Estimates, from a fitted model

# ML-estimated high-frequency dielectric constant
Sr2Tl2CuO6 = 5.8
PbI4 = 6.8
SnHg2Ge2Pb2O10 = 4.35
ZrPCl = 7.2
LiMnNbO5 = 5.6
Mg0.95Fe0.05O = 3.04
FeI3 = 6.0
ZnFeSbO5 = 4.39
MnCl [F-43m, No. 216] = 4.38
Ba2Li3Br7 = 3.15
NaAg3Ru2O6 [C2/m, No. 12] = 9.1
Al0.64In0.13Ga0.0667B0.1633N = 4.45
Pb0.28Sn0.72Te = 44.2
In2Ni2Se5 = 10.6
KZnPdPtF9 = 2.60
Rb0.25K0.75F = 1.89
K0.7Cs0.3Cl = 2.28
Mg0.2Be0.8SnSb2 = 14.5
Cs3GdBeCl8 = 2.70
Ho2Zr2O7 = 4.20
Ba4Ca2TeMo2O15 = 4.01
CoI3 = 6.2
WS3 [Pnma, No. 62] = 8.8
Co0.05Al0.95F3 = 1.83